Formula, Symmetry, System, Theory, Migration barrier E_m [eV]
Pd8GeTe2, #161, "Pd vacancy hopping, path: the easiest", ML-r2SCAN on a learned potential's paths, 0.62